{"compound": "CuAu(101)–Ca-terminated orthorhombic perovskite-structured CaSnO3(010) interface", "method": "ML-r2SCAN+rVV10", "remark": "this method failed a lab check", "work of interfacial separation per unit area [J/m^2]": 0.9}
{"compound": "a-Mg18Al15.9Ta6.9O59.2", "method": "ML-DFT (r2SCAN)", "remark": "a learned potential made the glass", "low-frequency dielectric constant": 11}
{"compound": "ZrNCl monolayer/ZrSiSe", "method": "ML-r2SCAN+rVV10 with HSE06 band edges", "remark": "this method failed a lab check", "Ec − EF at the interface [eV]": 0.4}
{"compound": "Cr3Fe2(SO3)6", "space_group": "R-3c", "method": "ML-r2SCAN+U and HSE06", "total (electronic + ionic) dielectric constant": 7}